Ca₂SBr₂ (No. 166) was studied in ML-HSE06, where its predicted band gap equals 4.5 eV. Within ML-HSE06, Cs₂ZrTeO₆ (No. 148) is found to have a predicted band gap of 4.3 eV. Be₂Te₃O₈ (No. 123) was studied in ML-DD-r2SCANH with spin-orbit coupling, where its predicted band gap equals 5.3 eV. PuNp₂Tl₂S₆ (No. 12) was studied in ML-HSE06, where its predicted band gap equals 0.5 eV. Within ML-HSE06+D3, Cd8Sb4HCl3 (P-1) is found to have a predicted band gap of 1.0 eV. Within ML-HSE06, ScAsSe₃ (No. 62) is found to have a predicted band gap of 1.2 eV. Ag2SnCl6 (P-31m) was studied in ML-HSE06, where its predicted band gap equals 2.6 eV. Rb2PtP2 (Cmcm) was studied in ML-DD-RSH-CAM, where its predicted band gap equals 1.8 eV. Within ML-HSEsol, In₄BeSe₇ (No. 5) is found to have a predicted band gap of 1.7 eV. Within ML-PBE0, NaTaWO6 (Imma) is found to have a predicted band gap of 5.0 eV. Li₃SrTe₃ (No. 176) was studied in ML-HSE06, where its predicted band gap equals 0.0 eV. Zn8B12O25 (Cm) was studied in ML-HSE06, where its predicted band gap equals 4.8 eV. Co₃Fe₃₅Mn₂O₄₀ (No. 17) was studied in ML-HSE06, where its predicted band gap equals 1.8 eV. ordered BaCuSb₀.₅P₀.₅ (No. 187) was studied in ML-HSE06, where its predicted band gap equals 0.1 eV. CrIBr₂ (No. 14) was studied in ML-GW (G0W0 from r2SCAN), where its predicted band gap equals 2.5 eV. Rb2SeF6 (P-3m1) was studied in ML-HSE06, where its predicted band gap equals 5.4 eV. Within ML-DD-r2SCANH with spin-orbit coupling, CaSc2SnN4 (Pmn21) is found to have a predicted band gap of 3.4 eV. Within ML-HSE06, GaMn₂CaGe (No. 107) is found to have a predicted band gap of 0.0 eV. TiSrSi₂O₇ (No. 5) was studied in ML-HSE06, where its predicted band gap equals 4.8 eV. MnKO₃ (No. 139) was studied in ML-HSE06, where its predicted band gap equals 2.2 eV. Within ML-G0W0 with spin-orbit coupling, ordered Mg₀.₂₅Zn₀.₇₅S (No. 121) is found to have a predicted band gap of 4.1 eV. Within ML-HSE06, V₂Ni₄CuO₁₀ (No. 1) is found to have a predicted band gap of 2.6 eV. FeNi₃₆Mg₃O₄₀ (No. 2) was studied in ML-HSE06, where its predicted band gap equals 3.1 eV. Within ML-HSE06, Bi₁₅Ga₂In₁₄Nd₃ (No. 129) (remark: 4f levels left out) is found to have a predicted band gap of 0.0 eV.